Machine-learning estimates, not calculations

Within estimated r2SCAN, vacancy-assisted diffusion of substitutional zinc on silicon sites in orthorhombic nickel monosilicide is found to have a migration barrier of 1.78 eV.
Antimony hopping between interstitial positions in Si (silicon) (+3 charge state) was studied in ML-predicted r2SCAN, where its migration barrier equals 1.5 eV.
C migration by the interstitial mechanism in SiO2 (P3221) (α-quartz, charge -2) was studied in ML-HSE06, where its migration barrier equals 2.08 eV.
Within ML-r2SCAN, vacancy-assisted diffusion of substitutional arsenic on oxygen sites in wurtzite beryllium oxide (-1 charge state) is found to have a migration barrier of 4.96 eV.